Surrogate-model predictions for real and hypothetical materials:

Q: What does ML-HSE06 give for Ag2SnGeSe4(120) [No. 31] (from the bulk band edges)?
A: The ionization potential is 5.6 eV.

Q: What does ML-r2SCAN+rVV10 with HSE06 band edges give for CaO2H2(0001) (P-3m1) deposited on TiPtGe(110) (F-43m)?
A: The valence offset (film less substrate) is -4.2 eV.

Task: estimate the ML-r2SCAN result for TiAlGa2NiPtRh2 [C2].
Answer: bulk modulus 198 GPa

Q: What does ML-r2SCAN give for IrPt3Si4(100) [No. 6]?
A: The work function is 4.9 eV.